Machine-learning estimates, not calculations

crystal & functional & remark & work of separation [J/m^2] \\
\hline
antifluorite dirhodium phosphide (111) on trigonal lanthanum oxysulfide (0001) & ML-r2SCAN+rVV10 & this method failed a lab check: work of separation & 1.56 \\
tetragonal copper cadmium germanium selenide (001) on chalcopyrite magnesium germanium phosphide (001) & ML-r2SCAN+rVV10 & - & 0.85 \\
orthorhombic copper germanium telluride (121) on tetragonal Mo5Ge3(101) & ML-r2SCAN+rVV10 & - & 2.46 \\
P4/nmm AgLaOS(001) on F-43m CdS(100) & ML-r2SCAN+rVV10 & - & 1.41 \\
Fm-3m ScN(100) on Fddd BaAu2P4(001) & ML-r2SCAN+rVV10 & - & 1 \\
hexagonal Pt2Ge(11-21) on columbite-type magnesium niobate (100) & ML-r2SCAN+rVV10 & this method failed a lab check: work of separation & 1.15 \\
P42/mnm MoO2(100) on R-3c Ti2O3(01-12) & ML-r2SCAN+rVV10 & - & 2.68 \\
scandium(0001) on top of Al-terminated aluminum diboride (0001) & ML-r2SCAN+rVV10 & this method has passed no lab check, and failed one on pairs that react & 3.15 \\